Estimates for ideal, clean interfaces

La(111) in contact with Si-terminated Mo5Si3(110) by estimated r2SCAN+rVV10 (remark: this method has passed no lab check, and failed one on pairs that react) => ideal work of separation (W_sep) 2.72 J m-2
Pm-3m KZnF3(110) on F-43m BN(110) by estimated r2SCAN+rVV10 => separation work 0.88 J m-2